Estimated by a model fitted to DFT

A complex of nickel at an interstitial site and a substitutional tin impurity at the carbon site in 3C-carborundum was studied in ML-estimated HSE06 hybrid DFT, where its binding energy (positive if they attract) (between neutral defects) equals 0.34 eV.
Re on Ga's site next to Zr on Ga's site in zinc-blende GaP (F-43m) was studied in estimated HSE06 hybrid DFT (remark: shallow levels aren't counted), where its transition level above valence band (+2/+1) equals 0.58 eV.
A complex of nickel at an interstitial site and cobalt at an interstitial site in θ-aluminum(III) oxide (C2/m) was studied in estimated HSE06 hybrid DFT, where its binding energy (positive if they attract) (between neutral defects) equals 0.53 eV.
A complex of a substitutional yttrium impurity at the gallium site and a substitutional phosphorus impurity at the nitrogen site in wurtzite gallium mononitride (P63mc) was studied in estimated HSE06 hybrid DFT, where its binding energy (positive if they attract) (Fermi level at the conduction band's bottom) equals -0.44 eV.